Surrogate-model predictions

- orthorhombic Y3Ge5 (011) on an orthorhombic CaZrO3 (010) substrate: surrogate r²SCAN+rVV10 (remark: this method failed a lab check: work of separation) interface separation energy 1.62 J/m²
- tetragonal GeO2 (110) on an orthorhombic InGaN2 (010) [wurtzite (10-10)] substrate: surrogate r²SCAN+rVV10 interface separation energy 0.92 J/m²
- cubic ScPt (111) on a trigonal ZrTe2 (0001) substrate: surrogate r²SCAN+rVV10 interface separation energy 1.33 J/m²
- tetragonal LuVO4 (100) on a tetragonal ZrO2 (101) substrate: surrogate r²SCAN+rVV10 interface separation energy 1.42 J/m²
- cubic Au (110) on a hexagonal Zr (10-11) substrate: surrogate r²SCAN+rVV10 interface separation energy 4.08 J/m²
- cubic NdS (100) on a W (100) (Im-3m) substrate: surrogate r²SCAN+rVV10 interface separation energy 2.27 J/m²
- I4/mmm Mn3Ga(001) on I4/mmm In(001): surrogate r²SCAN+rVV10 interface separation energy 2.18 J/m²
- Cu3Au (111) bonded to LaGaO3 (010): surrogate r²SCAN+rVV10 (remark: this method failed a lab check: a work of adhesion's change between two substrates) work of interfacial separation per unit area 1.69 J/m²
- tetragonal Co2B (101) on a hexagonal Ru (0001) substrate: surrogate r²SCAN+rVV10 interface separation energy 4.9 J/m²
- rhombohedral Ba3Nb2O8 (0001) on a rhombohedral NaRhO2 (0001) substrate: surrogate r²SCAN+rVV10 interface separation energy 1.54 J/m²
- cubic TaC (100) on an orthorhombic OsAs2 (010) substrate: surrogate r²SCAN+rVV10 (remark: this method failed a lab check: work of separation) interface separation energy 1.45 J/m²
- tetragonal Ba2CaWO6 (110) on a tetragonal BaCu2O2 (001) substrate: surrogate r²SCAN+rVV10 interface separation energy 2.02 J/m²